ML estimates for possibly hypothetical materials (not first-principles results):

| Formula | Space group | Method | Result |
|---|---|---|---|
| BaCa₃F₆ | #12 | ML-r2SCAN+U | modulus of rigidity 19.6 GPa |
| a-Ge–Si–Te–Se (27 at.% Ge, 9 at.% Si, 32 at.% Te and 32 at.% Se) | - | an ML model of a learned potential | ρ_mass 4.49 g cm⁻³ |